# Predictions of a model fitted to DFT (not first-principles results)

We ran ML-DFT-r2SCAN on Al8C3O (space group R-3m) and found that its reflection dip wavelength λ_dip is 519 nm.
We ran ML-r2SCAN with spin–orbit coupling on ZrO(CO3) (space group P31m) and found that its α (VB spin splitting) is 0.0625 eV Å.